Formula, Symmetry, System, Method, Remark, Result
Sc₃SSe₂, R3̄m, (011̄5) face, ML-r²SCAN, -, surface formation energy 0.70 J/m^2
1L-MoTe₂/platinum(111) interface, -, -, ML-r2SCAN+rVV10 with HSE06 band edges, this method failed a lab check, Schottky barrier to the conduction band 0.85 eV
"barium sulfide (100) (Fm3̄m) on magnesium sulfide (100) (Fm3̄m), lattice match 2", -, -, ML-r2SCAN+rVV10 with HSE06 band edges, -, valence band step from MgS to BaS 0.09 eV
LaAg₇Zn₅, Imm2, -, ML-r²SCAN, -, plasma frequency 4.63 eV
GaP/In0.3125Al0.6875As0.125P0.875 on AlAs0.375P0.625(110), -, -, ML-HSE06 with spin–orbit coupling, this method failed a lab check, conduction band step from GaP to In₀.₃₁₂₅Al₀.₆₈₇₅As₀.₁₂₅P₀.₈₇₅ -0.37 eV
Sc3CH3F8, Cm, -, ML-r²SCAN, -, electron effective mass 5.6 m_0
Ag₂ZnAl₃, P6₃/mmc, (101̄0) face, ML-r²SCAN, -, surface formation energy 0.82 J/m^2
cadmium germanium arsenide (100) (I4̄2d) on silicon(100) (Fd3̄m), -, -, ML-r2SCAN+rVV10 with HSE06 band edges, -, valence band step from Si to CdGeAs₂ 0.23 eV
Al₀.₀₆₂₅In₀.₉₃₇₅As/Al₀.₂₅Ga₀.₇₅As₀.₀₆₂₅Sb₀.₉₃₇₅ heterojunction on InAs(001), -, -, ML-HSE06 with spin–orbit coupling, this method failed a lab check, valence band step from Al₀.₂₅Ga₀.₇₅As₀.₀₆₂₅Sb₀.₉₃₇₅ to In₀.₉₃₇₅Al₀.₀₆₂₅As -0.50 eV
HfO₂, P2₁/c, point defect Ti_Hf, ML-PBE0, further charges may be stable, (0/-1) thermodynamic transition level above the valence band edge 4.06 eV
monolayer WSi2N4 on CoSi2(111), -, -, ML-r2SCAN+rVV10, -, ideal work of separation (unrelaxed) 0.34 J/m^2
"SiO₂–TiO₂ glass (82 mol% SiO₂, 18 mol% TiO₂)", -, -, ML-r²SCAN, a learned potential made the glass, predicted E_gap (incl. tail states) 3.85 eV
BaCaAgF₇, P3̄m1, -, ML-r²SCAN, -, shear modulus G 23.1 GPa
a-Al₂O₃ with a crystalline MoTaN₂ overlayer, -, -, ML-r²SCAN, a learned potential made the glass, work of separation W_sep without relaxation 1.25 J/m^2
1L-BiOCl/titanium(0001) interface, -, -, ML-r2SCAN+rVV10 with HSE06 band edges, this method failed a lab check, Schottky barrier to the conduction band 0.70 eV
Tl₂YAlS₄, P2/m, -, ML-r2SCAN+rVV10, -, formation energy per atom -1.30 eV atom⁻¹